Values estimated by a neural network (not first-principles results)

| formula | method | remark | interfacial work of separation [J m⁻²] |
|---|---|---|---|
| MnBi (10-11)/WSe2 (0001) | ML-r2SCAN+rVV10 | this method failed a lab check | 0.59 |
| NbIr (110)/XeF2 (101) | ML-r2SCAN+rVV10 | this method failed a lab check | 4.52 |
| MgTe (11-20)/Se (10-10) | ML-r2SCAN+rVV10 | this method failed a lab check | 0.23 |
| CoSi (111)/ZrTe (10-11) | ML-r2SCAN+rVV10 | this method failed a lab check | 3.29 |
| K2PtS2 (001)/TiSi (110) | ML-r2SCAN+rVV10 | this method failed a lab check | 0.65 |
| Fm-3m PbTe(100) on P4/mmm TiAlN2(001) [rock salt (100)] | ML-r2SCAN+rVV10 | this method failed a lab check | 1.09 |
| R-3m KErS2(10-11) on I4/mmm SnF4(001) | ML-r2SCAN+rVV10 | this method failed a lab check | 0.60 |
| NbB (001)/NaBiO3 (0001) | ML-r2SCAN+rVV10 | this method failed a lab check | 4.80 |
| F-43m BAs(110) on I4/mmm OsAl2(001) | ML-r2SCAN+rVV10 | this method failed a lab check | 2.08 |
| PrHg (110)/BeAl2O4 (010) | ML-r2SCAN+rVV10 | this method failed a lab check | 1.51 |
| Fd-3m C(110) on P-3m1 Ge2Sb2Te5(0001) | ML-r2SCAN+rVV10 | this method failed a lab check | 0.99 |
| R-3m RbLaS2(0001) on P42/nmc ZrO2(101) | ML-r2SCAN+rVV10 | this method failed a lab check | 0.17 |
| BaCu2Se2 (100)/V2O5 (001) | ML-r2SCAN+rVV10 | this method failed a lab check | 1.15 |
| Fm-3m Cu(110) on R-3m La2GeI2(0001) | ML-r2SCAN+rVV10 | this method failed a lab check | 0.68 |
| HoAs (100)/RbDyO2 (10-14) | ML-r2SCAN+rVV10 | this method failed a lab check | 0.82 |
| Zn (0001)/Ga2Te5 (121) | ML-r2SCAN+rVV10 | this method failed a lab check | 0.58 |
| ScAs (100)/TaN (10-11) (P-6m2) | ML-r2SCAN+rVV10 | this method failed a lab check | 2.83 |
| P41212 SiO2(001) on I-42d SiO2(001) | ML-r2SCAN+rVV10 | this method failed a lab check | 3.44 |
| Sr3Sn2O7 (100)/CuGaS2 (101) | ML-r2SCAN+rVV10 | this method failed a lab check | 0.71 |
| Sn (100)/PtF4 (010) | ML-r2SCAN+rVV10 | this method failed a lab check | 2.61 |
| Pm-3m TmMg(110) on P63mc ZnO(11-20) | ML-r2SCAN+rVV10 | this method failed a lab check | 3.10 |
| NdCd (111)/CaO (100) | ML-r2SCAN+rVV10 | this method failed a lab check | 0.92 |
| VIr3 (110)/BeO (10-10) | ML-r2SCAN+rVV10 | this method failed a lab check | 1.56 |
| Pt2Ge3 (001)/GaP (110) | ML-r2SCAN+rVV10 | this method failed a lab check | 1.29 |